However they are worded, all statements below give machine-learned estimates of the named method's results, not calculations or measurements. Some random noise has been added.

Going by ML-estimated HSE06, the vacancy-dopant cluster binding energy (amount by which the neutral cluster lies below all its isolated neutral parts) for a vacant site bordered by one Bi and one Se in substitutional positions in Si (Fd-3m) should be about 5.05 eV.
We report the ML-estimated r2SCAN segregation energy per dopant atom for an interstitial Fe atom where Ti3Au (relaxed from COD 1510314) meets Si(001) (remark: an idealized interface) as -2.8 eV.
The ML-estimated HSE06 neutral complex binding energy for Br at a site normally held by S next to interstitial Fe in ZnS is 0.46 eV.
If you need the defect-defect binding energy for Te occupying one P site paired with the vanadium interstitial at nearest-neighbour distance in zinc-blende GaP (remark: all defects neutral), ML-estimated HSE06 gives about 0.29 eV.
With the ML-estimated r2SCAN functional, the relaxed work of adhesion for Rh(001) in contact with spinel-type ZnAl2O4(001) across an interface containing Cl at 4.6 atoms per nm² (remark: not checked against measurements) works out to 0.2 J/m2.
Density functional theory with ML-estimated HSE06 puts the interstitial trapping energy (energy before capture minus energy after, neutral charge states throughout) for a single Cr interstitial attached to the vacancy-centred Sb4V cluster in Ge (Fd-3m) at 1.6 eV.
ML-estimated r2SCAN work of separation (relaxed separated slabs minus the joined interface, per unit area, with the impurity on its preferred side) for a film of Os(0001) on C-ended tungsten carbide-type WC(0001) with an amount of P equivalent to 0.62 ML at the interface (remark: not checked against measurements): 2.20 J/m2.
Result for an interstitial Mn atom located at the Si(001)/V2B3 boundary (remark: an idealized interface), ML-estimated r2SCAN level, bulk-to-interface segregation energy: -2.8 eV.
